Surrogate-model predictions

ML-estimated HSE06 predicts that selenium at a silicon site paired with a hydrogen interstitial in diamond cubic Si (Fd-3m) has a fixed-charge binding energy (q = +1) of 1.77 eV. ML-estimated HSE06 predicts that substitutional As on the Al site next to Ge substituting for Al in α-Al2O3 has a binding energy of the complex formed via As_Al(+1) + Ge_Al(+1) → As_Al–Ge_Al(+2) of -0.33 eV. surrogate HSE06 predicts that the 1NN complex of a single F interstitial with the La-on-Hf substitution in monoclinic HfO2 (P21/c) has a binding energy for La_Hf(0) + F_i(0) → La_Hf–F_i(0) of 1.79 eV. estimated HSE06 predicts that Au_int, q = +1 in LiTaO3 (R3c) (rhombohedral) has an activation energy for migration of 1.61 eV. ML-predicted HSE06 predicts that the Ta-on-B substitution next to the K-on-B substitution in c-BN has a binding energy (positive if they attract) (K_B(-2) + Ta_B(+2) → K_B–Ta_B(0)) of 3.11 eV. estimated HSE06 gives Lu on Sn's site next to Si on Sn's site in rutile SnO2 (remark: shallow levels aren't counted) a +2/+1 level below the conduction band minimum of 2.82 eV. estimated HSE06 predicts that a single La atom replacing Zn and a single Al atom replacing Zn on neighbouring sites in zinc-blende ZnS has a charge-neutral pair binding energy of -0.2 eV. ML-estimated HSE06 predicts that a single N atom replacing O and Na on the Hf sublattice side by side in HfZrO4 (Pc) (an ordered alloy) (remark: shallow levels aren't counted) has a ε(0/-1) referenced to the valence band edge of 2.48 eV. estimated HSE06 predicts that the Ba_Zr-Ga_Zr complex in monoclinic ZrO2 (remark: shallow levels aren't counted) has a 0/-1 level, VBM-referenced of 0.84 eV. estimated HSE06 gives a nearest-neighbor pair of O in place of one Ge atom and a F atom occupying a Ge site in diamond-cubic Ge (remark: shallow levels aren't counted) a transition level below conduction band (0/-1) of 0.02 eV. ML-predicted HSE06 predicts that Si_int in charge state 0 in AlAs (F-43m) (zinc-blende) has a kinetic barrier to long-range diffusion of 0.99 eV. ML-estimated HSE06 gives Y at a Si site next to a V_Si vacancy in alpha-quartz SiO2 (P3221) (remark: shallow levels aren't counted) a thermodynamic 0/-1 level above the valence band of 2.36 eV. surrogate HSE06 predicts that Sn on Zn's site next to interstitial Fe in wurtzite ZnO has a E_B (neutral) of 0.54 eV. surrogate HSE06 gives one F atom in place of a host O atom next to a single P atom replacing La in rhombohedral LaAlO3 (R-3c) a charge-conserving binding energy for F_O(+1) + P_La(0) → F_O–P_La(+1) of 0.37 eV. ML-HSE06 predicts that the Si_Y-K_i complex in cubic Y2O3 (remark: shallow levels aren't counted) has a E(+3/+2) − E_VBM of 0.48 eV. ML-HSE06 predicts that Al occupying one Si site in the first coordination shell of the Ca_Si substitutional defect in sinoite (Si2N2O) (remark: shallow levels aren't counted) has a transition level above valence band (-2/-3) of 3.39 eV. ML-estimated HSE06 gives the Be_Ga-Re_Ga complex in zinc-blende GaSb (F-43m) (remark: shallow levels aren't counted) a ε(0/-1) above the valence band maximum of 0.5 eV. ML-HSE06 gives C on the W sublattice as a nearest neighbour of Ti substituting for W in bulk 2H-WS2 a binding energy (positive if they attract) (C_W(-1) + Ti_W(-2) → C_W–Ti_W(-3)) of -0.62 eV. ML-predicted HSE06 gives substitutional Be on the Cd sublattice diffusing with a Cd vacancy in charge state -2 in CdTe (F-43m) (zinc-blende) a migration barrier of 1.59 eV. surrogate HSE06 predicts that Mo on Cu's site next to Si on Cu's site in Cu2O (Pn-3m) has a pair binding energy at total charge 0 of 0.53 eV. surrogate r2SCAN gives the Cr_N–V_N complex in WC-type TaN a diffusion barrier of 4.77 eV. ML-predicted HSE06 predicts that Zr on Ga's site next to interstitial Be in wurtzite GaN (P63mc) (remark: shallow levels aren't counted) has a (+3/+1) level measured from the valence band maximum of 2.81 eV. ML-estimated HSE06 predicts that a complex of substitutional Al on the Ga sublattice and an extra, interstitial N atom in β-Ga2O3 (remark: shallow levels aren't counted) has an energy of the 0/-1 transition above the valence band top of 2.82 eV. estimated HSE06 predicts that Sn substituting for Ga and the Nb_Ga substitutional defect on neighbouring sites in zinc-blende GaP (F-43m) has a binding energy for Nb_Ga(0) + Sn_Ga(+1) → Nb_Ga–Sn_Ga(+1) of 0.13 eV. ML-predicted HSE06 gives the As_O substitutional defect in the first coordination shell of one Be atom in place of a host Sn atom in alpha-SnO (remark: shallow levels aren't counted) a position of the 0/-1 level above the VBM of 0.32 eV. ML-r2SCAN gives La_Mg + V_Mg complex in charge state -1 in MgO (Fm-3m) (rock-salt) an activation energy for migration of 3.09 eV. surrogate HSE06 gives the nearest-neighbour configuration of the Ti_C substitutional defect and the Cl-on-C substitution in 3C-SiC a binding energy (positive if they attract) (Cl_C(+2) + Ti_C(0) → Cl_C–Ti_C(+2)) of 0.36 eV. ML-HSE06 gives interstitial As diffusion in AlN (P63mc) (wurtzite, charge +3) a migration barrier of 1.64 eV. ML-estimated HSE06 gives the first-neighbour pair formed by C at an interstitial site and B substituting for Ge in zinc-blende SiGe (F-43m) (an ordered alloy) a binding energy (Fermi level at the valence band's top) of 1.36 eV. ML-HSE06 gives the nearest-neighbour pair of an interstitial As atom and one Li atom in an interstitial position in zinc-blende GaAs (F-43m) a complex binding energy for total charge +2 of -0.04 eV. ML-predicted HSE06 predicts that a chlorine atom at an interstitial site beside an iron atom occupying a molybdenum site in bulk 2H-MoS2 has a binding energy (positive if they attract) (Fe_Mo(0) + Cl_i(-1) → Fe_Mo–Cl_i(-1)) of 0.26 eV. ML-estimated r2SCAN gives interstitially diffusing Se, q = +6 in tetragonal SrTiO3 a migration barrier of 2.59 eV.